These calculated values have been blurred a little, so none is exact.

For the (+/0) defect level below the bottom of the conduction band for Se on Si's site in diamond cubic Si (Fd-3m), the approximate HSE06 value is 0.09 eV.
The approximate r²SCAN with HSE06 band edges electron Schottky barrier for the Si(100)/Ta5Si3 interface, with segregated Te (remark: this method failed its lab check) is 0.11 eV.
Property: hole Schottky barrier; system: a bcc Mo(110)/trigonal SrMg2Sb2(0001) Schottky contact (remark: this method failed a lab check: a barrier's change between two metals on one substrate); approximate r²SCAN+rVV10 with HSE06 band edges value: about 1.6 eV.
System: Fe replacing Al or Ga at the interface of AlN grown on GaN(0001) (areal density 2.85 × 10¹⁴ cm⁻²); functional: approximate HSE06; interfacial segregation energy relative to bulk GaN: about -0.09 eV.
For Se replacing As or P at the interface of In0.5Ga0.5As grown on InP(001) (areal density 0.72 × 10¹⁴ cm⁻²), the approximate r2SCAN interfacial segregation energy relative to bulk In0.5Ga0.5As is about 0.0 eV.
